ML-r2SCAN with HSE06 band edges gives the interface between Sc$_3$Si$_5$ and diamond(100) (remark: this method failed a lab check) a Schottky barrier to the conduction band of 4.1 eV.
ML-r2SCAN with HSE06 band edges predicts that the interface between PtBi and AlGaN$_2$(0001) (remark: this method failed a lab check) has a Schottky barrier to the conduction band of 1.6 eV.
ML-r2SCAN with HSE06 band edges predicts that the interface between Pt$_5$Ga$_3$ and 3C-SiC(110) (remark: this method failed a lab check) has a Schottky barrier to the conduction band of 0.7 eV.
ML-r2SCAN with HSE06 band edges predicts that the interface between YRh and GaAs(110) (remark: this method failed a lab check) has a Schottky barrier to the conduction band of 0.5 eV.